Neural-network predictions for known or invented materials (not calculations)

We ran ML-r2SCAN+rVV10 on zinc gallium selenide (Zn$_2$Ga$_2$Se$_5$) (space group P$\bar{3}$m1, no. 164) and found that its predicted smallest direct gap is 0.45 eV.
When RaTiN2 (space group R-3m) is calculated with ML-HSE06, the predicted smallest direct gap is 1.78 eV.
When Ag$_2$FeAsO$_7$C (space group P2$_1$/m, no. 11) is calculated with ML-r2SCAN+U, the predicted smallest direct gap is 1.62 eV.
We ran ML-HSE06 on Ti$_2$CoBiNi$_2$O$_9$ (space group P$\bar{3}$m1, no. 164) and found that its predicted smallest direct gap is 3.31 eV.
When C$_{10}$H$_{21}$SO$_3$ (space group P2$_1$, no. 4) is calculated with ML-r2SCAN+rVV10, the predicted smallest direct gap is 4.82 eV.
When magnesium tungsten oxide (MgWO$_4$) (space group P2/c, no. 13) is calculated with ML-r2SCAN+rVV10, the predicted smallest direct gap is 3.86 eV.
We ran ML-r2SCAN on Mg$_3$Ge$_2$Sb$_2$H$_2$O$_{11}$ (space group C2/c, no. 15) and found that its predicted smallest direct gap is 3.69 eV.
When Ti(IO3)4 (titanium(IV) iodate) (space group P-1) is calculated with ML-r2SCAN, the predicted smallest direct gap is 2.94 eV.